Estimates, from a fitted model

# ML-estimated heat conductivity [W/(m K)]
Ti3AlAgO8 is 2.02
Zn0.9C0.1Sb is 2.67
Cu12Bi4S13 is 0.54
Li0.96Na0.04GaS2 is 6.5
NaCaBi is 1.75
Sr0.27Cd0.73F2 is 1.68
Ni3Nb2Se8 is 2.41
NaNi2BO3F2 is 4.06
AlWNi2 is 17.5
Y5Si1.88Ge1.12 is 1.73
Tl2Mg3Te4 is 0.76
Ge0.6Si0.4O2 is 8.7
PdSe1.83Te0.17 is 2.58
Tl2PbGeO4 is 1.21
RhOCl is 14.3